All results below come from a machine-learned surrogate that estimates what the named method would give; none is a calculation or measurement. Some random noise has been added.

Note on O-site Bi adjacent to N-site P (Bi(O)–P(N)) in Si2N2O (Cmc21, orthorhombic): complex binding energy for neutral defects (positive = bound) with ML-predicted HSE06 hybrid DFT is 0.12 eV.
For a nearest-neighbor C_Zn–Sc_i pair in cubic ZnTe, the ML-predicted HSE06 hybrid DFT E_b for neutral defects (energy released on pairing) is about 2.14 eV.
Applied to a pair made of interstitial iron and a molybdenum dopant on a hafnium site in o-hafnium(IV) oxide (Pca2₁), ML-predicted HSE06 hybrid DFT gives the Eb (neutral pair from neutral constituents, positive if bound) as about 5.23 eV.
Within ML-predicted HSE06 hybrid DFT, the complex binding energy (neutral defects, > 0 is attractive) for the Cu(i)-Be(Ga) complex in wurtzite GaN comes to about 3.7 eV.
The ML-predicted HSE06 hybrid DFT data give the complex binding energy for neutral pair from neutral constituents (positive means attraction) for the complex formed by N-site Te and Si-site Zr in β-trisilicon tetranitride as 0.7 eV.
For interstitial Ag next to interstitial Nb in 4H-SiC (P63mc), the complex binding energy (neutral pair from neutral constituents, energy released on pairing) expected from ML-predicted HSE06 hybrid DFT is 2.0 eV.
For Ba on Ga's site next to interstitial W in β-Ga2O3 (C2/m), the pairing energy (energy released on pairing) for neutral pair from neutral constituents at the ML-predicted HSE06 hybrid DFT level of theory is about 4.8 eV.
Turning to the complex formed by a substitutional sulfur impurity at the oxygen site and a substitutional tin impurity at the copper site in cuprite red copper oxide, the ML-predicted HSE06 hybrid DFT E_b (neutral defects, energy released on pairing) amounts to -0.56 eV.
ML-predicted HSE06 hybrid DFT puts the binding energy Eb (positive = bound) for neutral pair from neutral constituents for the platinum-palladium pair (Pt(Zr)–Pd(Si)) in zircon-type ZrSiO4 at 1.30 eV.
In the case of Re on Zn's site next to Ta on Zn's site in zinc-blende ZnS (F-43m), the pair binding energy for neutral defects (positive means attraction) from ML-predicted HSE06 hybrid DFT is about 2.5 eV.
Note that the ML-predicted HSE06 hybrid DFT pair binding energy (neutral defects, energy cost of separating the pair) for a pair made of a Sr dopant on a B site and a Sb dopant on a N site in h-BN is about 3.7 eV.
